Estimates for ideal, clean interfaces

Q: What does ML-r2SCAN+rVV10 give for tetragonal FePt(001) on a hexagonal Ti(101̄1) substrate?
A: The ideal work of separation is 6.22 J m⁻².

Q: What does ML-r2SCAN+rVV10 give for cubic VN(100) on a tetragonal BiOBr(001) substrate (remark: this method failed a lab check: work of separation)?
A: The ideal work of separation is 0.53 J m⁻².

Task: estimate the ML-r2SCAN+rVV10 result for rhombohedral RbHoSe₂(101̄1) on a monoclinic Ba₃As₁₄(010) substrate.
Answer: ideal work of separation 0.52 J m⁻²

Task: estimate the ML-r2SCAN+rVV10 result for tetragonal Bi₂O₂Te(112) on a tetragonal SnO(001) substrate.
Answer: ideal work of separation 0.34 J m⁻²

Task: estimate the ML-r2SCAN+rVV10 result for cubic Nb(110) on an orthorhombic RuGa₂(111) substrate (remark: this method failed a lab check: work of separation).
Answer: ideal work of separation 3.26 J m⁻²

Q: What does ML-r2SCAN+rVV10 give for orthorhombic Pd₃B(001) on a hexagonal Ta₂AlC(0001) substrate?
A: The ideal work of separation is 4.51 J m⁻².

Task: estimate the ML-r2SCAN+rVV10 result for cubic YPt₃(111) on a cubic VH₂(111) substrate.
Answer: ideal work of separation 2.91 J m⁻²

Task: estimate the ML-r2SCAN+rVV10 result for cubic YbIn(111) on a SiC(110) (F4̄3m) substrate (remark: this method failed a lab check: work of separation).
Answer: ideal work of separation 2.37 J m⁻²

Task: estimate the ML-r2SCAN+rVV10 result for P63/mmc Tl(0001) on R-3m Bi(01-15).
Answer: ideal work of separation 0.69 J m⁻²

Q: What does ML-r2SCAN+rVV10 give for the Zr(0001)/NaCl(110) interface (remark: this method failed a lab check: a work of adhesion's change between two substrates)?
A: The ideal work of separation is 0.89 J m⁻².

Q: What does ML-r2SCAN+rVV10 give for trigonal PtTe₂(0001) on a trigonal Ta₂N(112̄1̄) substrate?
A: The ideal work of separation is 1.74 J m⁻².

Q: What does ML-r2SCAN+rVV10 give for hexagonal YSi₂(112̄0) on an orthorhombic CoB(001) substrate?
A: The ideal work of separation is 3.09 J m⁻².

Q: What does ML-r2SCAN+rVV10 give for tetragonal PdHg(101) on a trigonal SiO₂(101̄0) substrate (remark: this method failed a lab check: work of separation)?
A: The ideal work of separation is 1.34 J m⁻².

Q: What does ML-r2SCAN+rVV10 give for cubic K(110) on a TaN(101̄1) (P6̄m2) substrate?
A: The ideal work of separation is 0.97 J m⁻².

Task: estimate the ML-r2SCAN+rVV10 result for trigonal SiTe₂(0001) on an orthorhombic CuSe₂(101) substrate.
Answer: ideal work of separation 0.29 J m⁻²

Task: estimate the ML-r2SCAN+rVV10 result for orthorhombic NiGe(001) on a tetragonal NaMgAs(101) substrate (remark: this method failed a lab check: work of separation).
Answer: ideal work of separation 0.99 J m⁻²

Task: estimate the ML-r2SCAN+rVV10 result for P21/m Ir4Si5(100) on P63mc Ru7B3(0001).
Answer: ideal work of separation 4.1 J m⁻²

Task: estimate the ML-r2SCAN+rVV10 result for cubic Bi₂Ir₂O₇(100) on a cubic YbHg(100) substrate.
Answer: ideal work of separation 3.74 J m⁻²

Task: estimate the ML-r2SCAN+rVV10 result for Fm-3m CoSi2(110) on Pnma CaTiO3(010) (remark: this method failed a lab check: work of separation).
Answer: ideal work of separation 1.3 J m⁻²

Task: estimate the ML-r2SCAN+rVV10 result for Pm-3n Nb3Ge(110) on F-43m ZnSe(110) (remark: this method failed a lab check: work of separation).
Answer: ideal work of separation 2.13 J m⁻²

Q: What does ML-r2SCAN+rVV10 give for cubic NdCd(100) on a cubic YH₂(111) substrate?
A: The ideal work of separation is 1.34 J m⁻².

Task: estimate the ML-r2SCAN+rVV10 result for tetragonal V₈N(100) on an orthorhombic PtGe(101) substrate.
Answer: ideal work of separation 4.29 J m⁻²

Q: What does ML-r2SCAN+rVV10 give for cubic Ge(110) on an orthorhombic Ba₃P₄(100) substrate?
A: The ideal work of separation is 1.25 J m⁻².

Task: estimate the ML-r2SCAN+rVV10 result for P4132 Ta3Al2C(100) on Pm-3n Mo3Ge(100).
Answer: ideal work of separation 5.03 J m⁻²